Task: estimate the ML model of a dielectric-dependent hybrid + spin-orbit coupling result for the BiAl0.25Lu0.75O3–La0.5Bi0.5In0.5Y0.5O3 heterointerface, strained to GdScO3 (001) (remark: this method failed a lab check).
Answer: valence band offset ΔE_v (positive if lower in La0.5Bi0.5In0.5Y0.5O3) 0.13 eV

Task: estimate the ML-DFT (r2SCAN) result for amorphous Fe41Co19B24Sc16 (remark: a learned potential made the glass).
Answer: density ρ 6.25 g cm⁻³

Q: What does ML-hybrid DFT (HSE06) give for an Al vacancy defect in orthorhombic aluminum titanium selenide AlTiSe3 in #19 (remark: further charges may be stable)?
A: The charge-state transition level (+/0) referenced to the VBM is 0.29 eV.

Q: What does ML-r2SCAN+rVV10 give for the Pt2B(0001) [P6_3/mmc]/GaAs(111)A [F-43m] interface, fit 2 (remark: this method failed a lab check)?
A: The work of interfacial separation is 2.34 J/m2.

Q: What does ML-HSE06 + spin-orbit coupling give for the GaAs–InGaAs (In content 18.75%) heterointerface, strained to InP (001) (remark: this method failed a lab check)?
A: The conduction band offset ΔE_c (positive if lower in GaAs) is -0.13 eV.

Task: estimate the ML-DFT (r2SCAN) result for the interchange of one Pd atom and one Ga atom in monoclinic Ba8Sr3Ga3Pd9 intermetallic in #8 (charge: 0).
Answer: defect formation energy E_form of a closely spaced antisite pair 0.62 eV

Q: What does ML-r2SCANh give for CuBe7B2 in P4mm?
A: The formation energy per atom is -0.03 eV atom⁻¹.

Q: What does ML-r2SCAN+rVV10 with HSE06 band edges give for ZrW2(110) [Fd-3m] on a ZnSiN2(120) [Pna2_1] substrate (remark: this method failed a lab check)?
A: The n-SBH is 2.05 eV.

Task: estimate the ML-r2SCAN and HSE06 result for monoclinic MnTi2O2(PO4)2 in #14.
Answer: static dielectric constant ε_0 11.8

Q: What does an ML model of the study of adsorption in HSE06 (starting from r2SCAN+rVV10's structures) give for monoclinic K2HgGeSeS3(010) surface in #8?
A: The adsorption energy E_ads of CO calculated with the HSE06 hybrid functional is -0.18 eV.

Task: estimate the ML model of a learned potential result for amorphous Al55Ge45 oxynitride with 12% N.
Answer: density ρ 3.42 g cm⁻³

Q: What does ML-r2SCAN+rVV10 give for I-42d CuGaS2(101) on P-43m Cu3VS4(110), fit 2 (remark: this method failed a lab check)?
A: The work of interfacial separation is 0.88 J/m2.

Q: What does ML-r2SCAN+rVV10 with HSE06 band edges give for the Ge(100) [Fd-3m]/YRuO2(11-20) [P6_3/mmc] interface?
A: The valence band offset ΔE_v (positive if lower in YRuO2) is 1.28 eV.

Task: estimate the ML-DFT (r2SCAN) result for Cu3Zn2O5 in P222.
Answer: incompressibility 147 GPa

Q: What does ML-r2SCAN+rVV10 with HSE06 band edges give for Ga(010) on CaF2(110) (fluorite structure)?
A: The n-SBH is 4.18 eV.

Task: estimate the ML-DFT (r2SCAN) result for a dilute Mg solute in Zr in P63/mmc.
Answer: dissolution energy from the elemental solute 0.23 eV

Q: What does ML-r2SCAN+rVV10 with HSE06 band edges give for S-site Cl in rhombohedral hafnium zirconium sulfide Hf3ZrS8 in #166 (under the most favorable growth conditions for the defect) (remark: further charges may be stable)?
A: The formation energy (E_F = E_g/2) is -0.37 eV.

Q: What does ML-hybrid DFT (HSE06) give for a P vacancy defect in orthorhombic calcium gallium phosphide Ca5Ga2P6 in #55 (remark: further charges may be stable)?
A: The charge-state transition level (0/−) referenced to the VBM is 0.65 eV.

Task: estimate the ML-hybrid DFT (HSE06) result for monoclinic Y6Sb5Te in #12.
Answer: estimated band-gap energy 0.00 eV

Task: estimate the ML-HSE06 + spin-orbit coupling result for the Si–In0.25Ga0.75As0.3125Sb0.6875 heterointerface, strained to Zn0.575Cd0.425Se (110) (remark: this method failed a lab check).
Answer: valence band offset ΔE_v (positive if lower in In0.25Ga0.75As0.3125Sb0.6875) -0.65 eV

Task: estimate the ML-DFT (r2SCAN) result for tetragonal La2AgAu4Ga3 intermetallic in #115.
Answer: estimated band-gap energy 0.00 eV

Task: estimate the ML-r2SCAN+rVV10 with HSE06 band edges result for the GaP(110) [F-43m]/PtS(100) [P4_2/mmc] interface.
Answer: valence band offset ΔE_v (positive if lower in PtS) -0.13 eV

Q: What does ML-r2SCAN+rVV10 with HSE06 band edges give for WS2 monolayer contacted by ZrSiTe (remark: this method failed a lab check)?
A: The n-SBH is 1.14 eV.

Task: estimate the ML-r2SCAN+rVV10 result for non-crystalline Ta-Zr-Hf-O (cation ratio Ta:Zr:Hf = 76:14:10) (remark: a learned potential made the glass).
Answer: energy of formation from the elements -3.16 eV atom⁻¹